Machine-learning estimates, not calculations

surrogate HSE06 gives Be on Si's site next to Sb on Si's site in β-Si3N4 a charge-conserving binding energy for Be_Si(0) + Sb_Si(+1) → Be_Si–Sb_Si(+1) of 0.49 eV. ML-HSE06 predicts that the 1NN complex of an empty S lattice site with Be on the Mo sublattice in 2H-MoS2 [P63/mmc] has a binding energy of the pair in charge state -2 of 0.91 eV. ML-estimated HSE06 predicts that an extra N atom between lattice sites adjacent to interstitial Na in silicon has a fixed-charge binding energy for N_i(+1) + Na_i(+1) → N_i–Na_i(+2) of 0.16 eV. surrogate HSE06 gives the nearest-neighbour configuration of P at a site normally held by Hf and the Ca_Hf substitutional defect in monoclinic HfO2 [P21/c] a binding energy (attraction positive) for Ca_Hf(-2) + P_Hf(-1) → Ca_Hf–P_Hf(-3) of 0.1 eV. ML-predicted HSE06 predicts that the Li_Ga-Sr_Ga pair in wurtzite GaN [P63mc] has a complex binding energy for total charge -3 of -0.73 eV. ML-HSE06 gives a complex of a F atom occupying an O site and substitutional W on the Ga sublattice in β-Ga2O3 a binding energy evaluated at the conduction band's bottom of 0.08 eV. ML-estimated HSE06 gives substitutional Sn on the Si sublattice beside Mg in place of one Si atom in 4H-SiC a binding energy (positive if they attract) (between neutral defects) of 0.01 eV. ML-estimated HSE06 gives Na on Ga's site next to Si on Ga's site in cubic GaP a binding energy of the 0 complex of 0.62 eV. ML-HSE06 gives a complex of Al replacing a Si atom and Fe substituting for Hf in zircon-type HfSiO4 a complex binding energy for total charge 0 of 0.71 eV. estimated HSE06 predicts that Sb at a site normally held by Ce as a nearest neighbour of the Na_Ce substitutional defect in ceria (CeO2) [Fm-3m] has an association energy for Na_Ce(-1) + Sb_Ce(+1) → Na_Ce–Sb_Ce(0) of 0.63 eV. surrogate HSE06 gives a complex of an Ag_Zn substitution and a missing Zn atom in wurtzite ZnO a binding energy (positive if they attract) (Ag_Zn(0) + v_Zn(-2) → Ag_Zn–v_Zn(-2)) of 0.56 eV. ML-predicted HSE06 predicts that the Be interstitial paired with the Hf-on-Si substitution at nearest-neighbour distance in α-quartz SiO2 has a binding energy for E_F pinned at mid-gap of 0.35 eV.